Surrogate-model predictions

Fm-3m LaSe (100)/Fd-3m HfMo2 (110); ML-predicted r2SCAN+rVV10; work of separation (WoS) 1.94 J/m²
fluorite-type CdF2 (111)–Cu (001) interface; ML-predicted r2SCAN+rVV10 (remark: this method failed a lab check: a work of adhesion's change between two substrates); interfacial cleavage energy 0.85 J/m²
V-terminated cubic perovskite-type SrVO3 (001)–Pd (001) interface; ML-predicted r2SCAN+rVV10 (remark: this method has passed no lab check, and failed one on pairs that react); interfacial cleavage energy 1.69 J/m²
Fm-3m Al (100)/P-3m1 Ho2O2Se (01-11); ML-predicted r2SCAN+rVV10 (remark: this method failed a lab check: work of separation); work of separation (WoS) 1.06 J/m²
Pbcn V2C(010) on P4/mmm NbRu(110); ML-predicted r2SCAN+rVV10; work of separation (WoS) 5.05 J/m²
P63/mmc Zr (0001)/Pm-3m PrMg (111); ML-predicted r2SCAN+rVV10; work of separation (WoS) 2.51 J/m²
Pm-3m LaMg (110)/Pnma SrZnO2 (001); ML-predicted r2SCAN+rVV10 (remark: this method failed a lab check: work of separation); work of separation (WoS) 1.85 J/m²
P212121 BaGeO3 (001)/R-3 La4Ti3O12 (01-12); ML-predicted r2SCAN+rVV10; work of separation (WoS) 1.15 J/m²
R-3m RbHoS2 (10-14)/Cmcm BaZnOS (010); ML-predicted r2SCAN+rVV10; work of separation (WoS) 0.51 J/m²
Pmmn TaNi3 (001)/R-3c Fe2O3 (0001); ML-predicted r2SCAN+rVV10 (remark: this method failed a lab check: work of separation); work of separation (WoS) 2.45 J/m²
I41md NbP (101)/Fm-3m Fe3Si (110); ML-predicted r2SCAN+rVV10; work of separation (WoS) 3.46 J/m²
R-3c AlF3 (10-14)/F-43m VFeSb (110); ML-predicted r2SCAN+rVV10; work of separation (WoS) 0.58 J/m²